Approximate values from a learned model for real and hypothetical materials

hafnium pyrovanadate in R-3 by ML-r²SCAN → ε∞ 3.76